Machine-learning estimates for known or invented materials (not simulated directly):

crystal, symmetry, system, method, remark, result
interface of zinc selenide with In0.4375Al0.5Ga0.0625As on a (001) InP substrate, -, -, ML-HSE06 with spin–orbit coupling, this method failed a lab check, valence band offset (first layer relative to the second layer) -0.49 eV
orthorhombic Ba2HfBe10Po2Te12, "Pbam, orthorhombic", -, ML-HSE06, -, estimated E_gap 1.19 eV
K4AmF10, C2/m, "(001) surface, from the bulk band edges", ML-HSE06, -, ionization energy 8.34 eV
rhombohedral Hf4Zr3Ga, "R-3m, rhombohedral", -, ML-r²SCAN, -, formation energy per atom -0.08 eV atom⁻¹
monolayer GaS on Cu3Au(111), -, -, ML-r²SCAN+rVV10 with HSE06 band edges, this method failed a lab check, n-type Schottky barrier 0.63 eV
SmBiO3, P21/c, -, ML-r²SCAN, -, effective mass of a hole (m*_h) 2.42 m_0
interface of sodium antimonate with CaZrxTi1−xO3 (x = 0.5) on a (001) PrScO3 substrate, -, -, an ML model of a dielectric-dependent hybrid with spin–orbit coupling, this method failed a lab check, conduction band offset (second layer relative to the first layer) 2.28 eV
"Pd5B2 on Si(111), with segregated B", -, -, ML-r²SCAN, -, γ_int 0.20 J m-2
monoclinic Sr2LaSbO6(1 1 -3) slab, "P21/c, monoclinic", -, ML-r²SCAN, -, ionization energy 5.29 eV
amorphous Sb84Ti16 oxide, -, -, an ML model of a learned potential, -, mass density ρ_m 4.38 g cm⁻³
orthorhombic Sr2Ge(0 0 1) slab, "Pnma, orthorhombic", -, ML-r²SCAN+rVV10, -, ionization energy 2.45 eV
double perovskite tricalcium tungstate (001)/tetragonal InGaAs2(001) [zincblende (100)] heterostructure, -, -, ML-r²SCAN+rVV10 with HSE06 band edges, -, valence band offset (film relative to the substrate) -3.44 eV
single-layer hafnium diselenide contacted by ruthenium(10-11), -, -, ML-r²SCAN+rVV10, -, work per unit area to rigidly separate the interface 1.45 J m-2
monoclinic LaIr12B6(0 1 0) slab, "C2/c, monoclinic", -, ML-r²SCAN, -, E_surf 2.28 J m-2
triclinic C3H7NO2S, "P1, triclinic", -, ML-HSE06, -, estimated E_gap 5.57 eV
tetragonal CaLa2PdO5(1 0 0) slab, "P4/mbm, tetragonal", from the bulk band edges, ML-HSE06, -, ionization energy 4.07 eV
Ni3Au, Fm-3m, (110) surface, ML-RPBE, -, nitrogen adsorption energy calculated with the RPBE functional -0.11 eV
amorphous Al14Sb7S70Te9, -, -, ML-r²SCAN, a learned potential made the glass, static dielectric constant 10.9
cubic VCr, "Fd-3m, cubic", "V–Cr exchange defect, charge: 0", ML-r²SCAN, -, E_f (close antisite pair) 0.06 eV
tetragonal Hf4NiSi(0 0 1) slab, "P4/mcc, tetragonal", -, ML-r²SCAN, -, E_surf 2.12 J m-2
Al2Te2S, Imm2, (110) surface, ML-r²SCAN+rVV10, -, E_surf 0.52 J m-2
tetragonal Sc2MnAl8, "P4/mmm, tetragonal", -, ML-r²SCAN, -, modulus of rigidity 72 GPa
tetragonal GaNbO4(1 0 1) slab, "I41/a, tetragonal", from the bulk band edges, ML-r²SCAN, -, ionization energy 7.24 eV
Sc2OSe2, P21/c, -, ML-r²SCAN, -, static ε_r 21.3